Surrogate-model predictions

TiSi2 (010) [Fddd] with a L12 HfIr3 (111) overlayer
functional: ML-predicted r2SCAN+rVV10
work of separation: 4.7 J/m²

Y(0001) on MgTiO3(10−14) (ilmenite structure)
functional: ML-predicted r2SCAN+rVV10
remark: this method failed a lab check: a work of adhesion's change between two substrates
work of separation: 1.9 J/m²

cubic NdSe (100) with a Heusler Co2MnGe (100) overlayer
functional: ML-predicted r2SCAN+rVV10
work of separation: 2.5 J/m²

hexagonal AlN (11-20) with a tetragonal MoO2 (101) overlayer
functional: ML-predicted r2SCAN+rVV10
remark: this method failed a lab check: work of separation
work of separation: 3.3 J/m²